Crystal; Symmetry; Functional; Result
C36H30Cl4O2As2Ni; P-1; ML-r2SCAN+SOC; linear spin-splitting coefficient for holes 0.0000 eV Å
Ca8Au2Sn; C2/m; ML-r²SCAN; interband part of Im ε(ω) at a photon energy of 3 eV 4.85
NaCaBr3Cl2; Pnma; ML-r2SCAN+rVV10; 44 component of the elastic stiffness tensor in Voigt notation 10.0 GPa
Ru4Sr; P63/mmc; ML-r²SCAN; longitudinal sound velocity 4.55 km s⁻¹